Predictions of a model fitted to DFT (not first-principles results)

We ran ML-r²SCAN on InSeI (P2<sub>1</sub>/c, no. 14) and found that its r2SCAN band gap before spin-orbit correction is 2.14 eV.